Estimated by a model fitted to DFT

surrogate HSE06 predicts that a Na_Hf substitution paired with a missing zirconium atom in Hf0.5Zr0.5O2 in hafnia's polar orthorhombic form, with Hf and Zr in alternate (001) planes (remark: shallow levels aren't counted) has a transition level below conduction band (-3/-4) of 3.4 eV.